ML estimates.

Compound & Theory & Contact potential [eV] \\
\hline
Im-3m Cs(100) on Pm-3m ZrRu(100), fit 3 & ML-r2SCAN+rVV10 & -2.10 \\
Ir$_3$Si$_4$(100)/TaB$_2$(0001) stack & ML-r2SCAN+rVV10 & -0.13 \\